Estimated by a model fitted to DFT

[surrogate HSE06] monoclinic HfO2, extra, interstitial Cr atom beside Ba replacing a Hf atom (remark: shallow levels aren't counted): transition level below conduction band (-1/-2) = 1.42 eV
[ML-HSE06] fluorite CaF2, vacant F site adjacent to Cl at a site normally held by F: stabilization energy of the pair in Cl_F(0) + v_F(-1) → Cl_F–v_F(-1) = 0.4 eV
[estimated HSE06] monoclinic ZrO2 (P21/c), single Cl atom replacing O as a nearest neighbour of the Ba-on-Zr substitution (remark: shallow levels aren't counted): energy of the +4/+3 transition above the valence band top = 0.19 eV
[surrogate r2SCAN] CdTe, 0 state of substitutional C on the Te sublattice diffusing with a Te vacancy, zinc-blende: energy barrier for diffusion (excluding formation) = 1.64 eV
[ML-predicted HSE06] bixbyite In2O3, C in place of one O atom paired with an Y_In substitution (remark: shallow levels aren't counted): E(+4/+2) − E_VBM = 2.22 eV
[surrogate HSE06] bulk 2H-MoS2, Y at a site normally held by Mo with a single N atom replacing S as its nearest neighbour (remark: shallow levels aren't counted): (0/-1) level measured from the valence band maximum = 0.22 eV
[ML-HSE06] rock-salt MgO, nearest-neighbor pair of substitutional Na on the Mg sublattice and C substituting for O (remark: shallow levels aren't counted): transition level below conduction band (+1/0) = 3.81 eV
[ML-estimated HSE06] zinc-blende GaAs, complex of a hafnium atom occupying a gallium site and interstitial lithium: equilibrium binding energy at the conduction band's bottom = -0.01 eV